Machine-learning estimates, not calculations

| formula | system | functional | pairing energy for neutral pair from neutral constituents (positive means attraction) [eV] |
|---|---|---|---|
| zinc-blende SiC | defect pair of an interstitial sodium atom and a gold-on-carbon substitution (Naᵢ–Au(C)) | ML-estimated HSE06 | 2.02 |